Estimated by a model fitted to DFT

With surrogate HSE06, we obtain for the Ag-on-Hf substitution next to a single Hf vacancy in polar orthorhombic HfO2 (remark: shallow levels aren't counted) a transition level above valence band (0/-1) of 0.91 eV.